Estimated by a model fitted to DFT

At the estimated HSE level, a pair made of Co in an interstitial position and a substitutional Te atom (Co_i–Te_Si) in Si (silicon) (remark: shallow levels aren't counted) shows a transition level below conduction band (+2/+1) of 0.81 eV.
At the ML-estimated HSE level, P migration by the interstitial mechanism in SiC (P63mc) (4H, charge +2) shows a migration barrier of 1.85 eV.
At the estimated HSE level, a pair made of Cu in an interstitial position and Hf-site Ni (Cu_i–Ni_Hf) in monoclinic hafnia (P2_1/c, #14) shows a binding energy (positive if they attract) (Ni_Hf(-3) + Cu_i(-1) → Ni_Hf–Cu_i(-4)) of 0.57 eV.
According to surrogate HSE, Ti on B's site next to a vacancy of B in cubic BAs (F-43m) (remark: shallow levels aren't counted) has a transition level above valence band (+1/0) of 0.14 eV.
According to ML-estimated r²SCAN, interstitial S (S_i) diffusion in AlN (aluminum nitride) (q = +2) has a migration barrier of 1.6 eV.
According to ML-estimated HSE, a pair made of Al-site Sr and Al-site Nb (SrAl–NbAl) in alpha-aluminum oxide has a binding energy (positive if they attract) (Nb_Al(-1) + Sr_Al(-1) → Nb_Al–Sr_Al(-2)) of -0.08 eV.
According to ML-HSE, a pair made of N in an interstitial position and Ge-site B (N_i–B_Ge) in zinc blende SiGe (F-43m, #216) (modeled as an ordered alloy) (remark: shallow levels aren't counted) has a transition level above valence band (0/-1) of 0.65 eV.
At the ML-estimated HSE level, a pair made of Cu in an interstitial position and an O vacancy (Cu_i–V_O) in anatase titanium dioxide (I4_1/amd, #141) shows a binding energy (positive if they attract) (v_O(+2) + Cu_i(+2) → v_O–Cu_i(+4)) of -0.25 eV.